Neural-network predictions for real and hypothetical materials (not calculations):

Task: estimate the ML-r2SCAN result for amorphous SiO2/HfO2 with a mixed-oxide dipole layer (75% Sm, 25% Pa) (remark: a learned potential made the glass; this method failed a lab check; the HfO2 is largely crystalline).
Answer: threshold-voltage change (ΔV_TH) -0.336 V